- AlGaN2(0001) with a Ho overlayer: ML-r2SCAN with HSE06 band edges (remark: this method failed a lab check; 4f levels left out) electron barrier 1.13 eV
- Ag3NbTe2S2 in Cmm2, (110) surface, from the bulk band edges: ML-HSE ionization potential 4.57 eV
- Ca6Yb3Rh7(11-23) surface in R3m: ML-r²SCAN surface energy 0.95 J/m²
- Ca4PdSn in R-3m: ML-r²SCAN plasma frequency 2.10 eV
- Si0.18As0.34Te0.23Se0.25 glass: ML-r2SCAN+D3 (remark: a learned potential made the glass) estimated gap without tail states 1.49 eV
- In0.6875Al0.1875Ga0.125As/AlP0.1875As0.8125 interface, pseudomorphic on In0.25Ga0.75As(110): ML-HSE06 + spin-orbit coupling (remark: this method failed a lab check) electron barrier from the first layer into the second 0.41 eV
- LaMoN3 in R-3, point defect Mg_La: ML-r2SCAN with HSE06 band edges (remark: further charges may be stable) transition level above valence band (0/-1) 0.30 eV
- ZrC3Ga8 in P3m1: ML-r²SCAN plasma frequency 3.75 eV
- Ta4Si in P21/m: ML-GGA-PBEsol bulk modulus 215 GPa
- monolayer arsenene on Ag(100): ML-r2SCAN+rVV10 unrelaxed work of separation 0.82 J/m²
- O in the Al matrix (T = 450 K): ML-r²SCAN free energy of segregation to grain boundaries -0.35 eV
- GeS monolayer/TiTe2: ML-r2SCAN+rVV10 with HSE06 band edges (remark: this method failed a lab check) electron barrier 1.79 eV
- Mg2HfO4 in Pbam, point defect F_O, at the allowed chemical potentials that minimize its formation energy: ML-r2SCAN with HSE06 band edges (remark: further charges may be stable) formation energy with Fermi level in mid gap -1.04 eV
- RbLiZnSe2 in Pccm: ML-r²SCAN formation energy -1.23 eV per atom
- hexagonal MoN(11-20)/cubic CoO(100) Schottky contact: ML-r2SCAN+rVV10 with HSE06 band edges (remark: this method failed a lab check) electron barrier 1.83 eV
- silver bromide in Fm-3m, point defect V_Ag^0, Ag-rich conditions: ML-r2SCAN+rVV10 formation energy 0.51 eV
- DyTiO3Br in C2/m: ML-HSE static dielectric constant 20.9
- Ti in P63/mmc, dilute Bi solute: ML-r²SCAN heat of solution from its element -0.36 eV
- GaSb(001) with a TiFe2 overlayer: ML-r2SCAN with HSE06 band edges (remark: this method failed a lab check) electron barrier 0.38 eV
- C13H13ClN2O2 in P21, (10-1) surface: ML-BEEF-vdW, on RPBE's structures adsorption energy of N by BEEF-vdW 2.05 eV
- K2AgYCl6 in P21/c: ML-HSE estimated band gap 5.27 eV
- rhombohedral NaBiO3(0001)/cubic La2Hf2O7(110) stack: ML-r2SCAN+rVV10 with HSE06 band edges valence offset (film less substrate) -1.05 eV
- P63mc CdSe(10-10) on Cmc21 MoP2(010): ML-r2SCAN+rVV10 (remark: this method failed a lab check) work of separation 0.65 J/m²
- Sr3Ca2Ir in C2/c: ML-r2SCAN+rVV10 formation energy -0.13 eV per atom